Surrogate-model predictions (not calculations).

When AcCu2 (P6_3/mmc, #194) is calculated with ML-r²SCAN, the Debye temperature is 178 K.

When MnS12As4H8Se2Cl2 (P-1, #2) is calculated with ML-r2SCAN+rVV10, the Debye temperature is 207 K.

We ran ML-r²SCAN on Y4Zn3In (R-3m, #166) and found that its Debye temperature is 291 K.

When La5AsS5 (C2/m, #12) is calculated with ML-r2SCAN+rVV10, the Debye temperature is 293 K.

When La6Zn3Ag5Sn12Pd3Rh3 (P3m1, #156) is calculated with ML-r²SCAN, the Debye temperature is 224 K.

When Nb3W2B6 (Cmmm, #65) is calculated with ML-r²SCAN, the Debye temperature is 678 K.

When Ce6FeGa2 (Pmmm, #47) is calculated with ML-r²SCAN, the Debye temperature is 199 K.

We ran ML-r²SCAN on Zr5Ge2Sb (I4/mcm) and found that its Debye temperature is 379 K.

When Y2IrCu (Amm2, #38) is calculated with ML-r²SCAN, the Debye temperature is 230 K.

We ran ML-r²SCAN on SrPtAg (Imma) and found that its Debye temperature is 224 K.

When ordered MgZr0.5Ti0.5N2 (P2/m, #10) is calculated with ML-r²SCAN, the Debye temperature is 840 K.

We ran ML-r²SCAN on Hf3Zn2Cu (P4/mmm) and found that its Debye temperature is 249 K.

When Cu6Zn5 (Immm, #71) is calculated with ML-r²SCAN, the Debye temperature is 313 K.

We ran ML-r²SCAN on GeZrCaIn (Pmmm, #47) and found that its Debye temperature is 308 K.

When SrMg4Bi5 (P4/mmm, #123) is calculated with ML-r²SCAN, the Debye temperature is 142 K.

We ran ML-r²SCAN on LaZr3Fe8 (R3m) and found that its Debye temperature is 384 K.